formula  functional  remark  result
β-Al1.25In0.5Ga0.25O3/β-Al1.5Ga0.5O3 on β-AlGaO3(001)  an ML model of a dielectric-dependent hybrid + spin-orbit coupling  this method failed a lab check  band offset VBM(β-Al1.25In0.5Ga0.25O3) − VBM(β-Al1.5Ga0.5O3) 0.34 eV
Ba0.5Sr0.5Sn0.5Ti0.5O3/BaSnxTi1−xO3 (x = 0.25) heterojunction on KNbO3(001)  an ML model of a dielectric-dependent hybrid + spin-orbit coupling  this method failed a lab check  band offset VBM(Ba0.5Sr0.5Sn0.5Ti0.5O3) − VBM(BaSn0.25Ti0.75O3) -0.25 eV
PbSnO3/BaxCa1−xHfO3 (x = 0.5) heterojunction on PrScO3(001)  an ML model of a dielectric-dependent hybrid + spin-orbit coupling  this method failed a lab check  band offset VBM(PbSnO3) − VBM(Ba0.5Ca0.5HfO3) 0.95 eV
Sr0.5Pb0.5Zr0.75Hf0.25O3/KTaO3 heterojunction on BiScO3(001)  an ML model of a dielectric-dependent hybrid + spin-orbit coupling  this method failed a lab check  band offset VBM(Sr0.5Pb0.5Zr0.75Hf0.25O3) − VBM(KTaO3) 0.93 eV
CaxPb1−xTiO3 (x = 0.5)/BaxPb1−xSnO3 (x = 0.5) heterojunction on Ba0.5Ca0.5TiO3(001)  an ML model of a dielectric-dependent hybrid + spin-orbit coupling  this method failed a lab check  band offset VBM(Ca0.5Pb0.5TiO3) − VBM(Ba0.5Pb0.5SnO3) 1.15 eV
β-AlInxGa1−xO3 (x = 0.25)/β-(AlxIn1−x)2O3 (x = 0.75) heterojunction on β-AlIn0.25Ga0.75O3(010)  an ML model of a dielectric-dependent hybrid + spin-orbit coupling  this method failed a lab check  band offset VBM(β-AlIn0.25Ga0.75O3) − VBM(β-Al1.5In0.5O3) 0.16 eV
β-In0.25Ga1.75O3/β-AlIn0.25Ga0.75O3 on β-Ga2O3(010)  an ML model of a dielectric-dependent hybrid + spin-orbit coupling  this method failed a lab check  band offset VBM(β-In0.25Ga1.75O3) − VBM(β-AlIn0.25Ga0.75O3) 0.04 eV
β-(AlxGa1−x)2O3 (x = 0.625)/β-(AlxGa1−x)2O3 (x = 0.375) heterojunction on β-Al0.25In0.25Ga1.5O3(010)  an ML model of a dielectric-dependent hybrid + spin-orbit coupling  this method failed a lab check  band offset VBM(β-Al1.25Ga0.75O3) − VBM(β-Al0.75Ga1.25O3) -0.09 eV
KTaxSb1−xO3 (x = 0.5)/CaZrxTi1−xO3 (x = 0.75) heterojunction on AgNbO3(001)  an ML model of a dielectric-dependent hybrid + spin-orbit coupling  this method failed a lab check  band offset VBM(KTa0.5Sb0.5O3) − VBM(CaZr0.75Ti0.25O3) -0.37 eV
AgTaO3/BaZrxTi1−xO3 (x = 0.5) heterojunction on NdScO3(001)  an ML model of a dielectric-dependent hybrid + spin-orbit coupling  this method failed a lab check  band offset VBM(AgTaO3) − VBM(BaZr0.5Ti0.5O3) 0.67 eV
LaInO3/SrHfO3 on PbHfO3(001)  an ML model of a dielectric-dependent hybrid + spin-orbit coupling  this method failed a lab check  band offset VBM(LaInO3) − VBM(SrHfO3) 0.67 eV
PbZrO3/CaZrO3 on SrHf0.75Ti0.25O3(001)  an ML model of a dielectric-dependent hybrid + spin-orbit coupling  this method failed a lab check  band offset VBM(PbZrO3) − VBM(CaZrO3) 1.26 eV